Properties predicted by machine learning for possibly hypothetical materials.

We ran ML-r2SCAN on tetragonal Cu3IrS3Sn5 (P4/mmm) and found that its formation enthalpy is -0.19 eV per atom.
We ran ML-r2SCAN on hexagonal Cr2Fe3Mn6Nb (P-6m2) and found that its formation enthalpy is 0.10 eV per atom.
We ran ML-r2SCAN on tetragonal O4PbSi (I41/amd) and found that its formation enthalpy is -1.90 eV per atom.
When monoclinic Rb3Sb2Se12VZn3 (C2) is calculated with ML-r2SCAN+rVV10, the formation enthalpy is -0.76 eV per atom.
We ran ML-r2SCAN on cubic Ag12Al5Au9Mg7 (F-43m) and found that its formation enthalpy is -0.29 eV per atom.
We ran ML-r2SCAN on orthorhombic AlIr2Mg2PdSc3 (Amm2) and found that its formation enthalpy is -0.78 eV per atom.
We ran ML-r2SCAN on tetragonal In5La9Ni2Y2 (P4/mmm) and found that its formation enthalpy is -0.41 eV per atom.
When tetragonal CuIr2Mo (P4/mmm) is calculated with ML-r2SCAN, the formation enthalpy is -0.14 eV per atom.